Rough figures, taken from calculations and perturbed at random

baddeleyite-type HfO2, single Li interstitial with Sc occupying one Hf site as its nearest neighbour | approximate HSE06 | neutral binding energy: 5.5 eV